Values estimated by a neural network for known or invented materials

Crystal & Method & Remark & Work of interfacial separation per unit area [J m⁻²] \\
\hline
Cu (001)/BeO (10−10) (wurtzite type) stack & ML-r2SCAN+rVV10 & this method failed a lab check & 0.7 \\
CuAu(101) on Li2O(110) (antifluorite structure) & ML-r2SCAN+rVV10 & this method failed a lab check & 1.0 \\
Sn (100)/MoC (10−11) (tungsten carbide type) stack & ML-r2SCAN+rVV10 & this method failed a lab check & 2.3 \\
V (110)/BeAl2O4 (100) (olivine type) stack & ML-r2SCAN+rVV10 & this method failed a lab check & 2.2 \\
Ir(001) on Ti-ended Ti2SC(0001) (211 MAX structure) & ML-r2SCAN+rVV10 & this method failed a lab check & 6.3 \\
Cu (001)/HfSiO4 (101) (zircon type) stack & ML-r2SCAN+rVV10 & this method failed a lab check & 1.2 \\
CuZn (110)/LaAlO3 (10−14) (rhombohedral perovskite type) stack & ML-r2SCAN+rVV10 & this method failed a lab check & 1.0 \\
Sb (0001)/MoN (10−10) (δ-MoN type) stack & ML-r2SCAN+rVV10 & this method failed a lab check & 0.6 \\
Co(0001) on NaCl(110) (rock salt structure) & ML-r2SCAN+rVV10 & this method failed a lab check & 0.6 \\
Pt3Sn (111)/SrF2 (111) (fluorite type) stack & ML-r2SCAN+rVV10 & this method failed a lab check & 0.5 \\
Ti (0001)/SnO2 (100) (rutile type) stack & ML-r2SCAN+rVV10 & this method failed a lab check & 5.2 \\
Pb(111) on SnO2(101) (rutile structure) & ML-r2SCAN+rVV10 & this method failed a lab check & 1.0 \\